# Values estimated by a neural network for known or invented materials

dichromium triselenide (C2/m, monoclinic), Cr and Se on each other's sites, charge: 0 / ML-r2SCAN+rVV10 / energy to exchange two nearby atoms 5.80 eV
NaCl-type samarium monobismuthide, Sm and Bi on each other's sites, charge: 0 / ML-r²SCAN / energy to exchange two nearby atoms 6.78 eV